Compound  Space group  Method  Bulk modulus [GPa]
Mn5Cr2In2PdPt10  P-3m1  ML-r²SCAN  181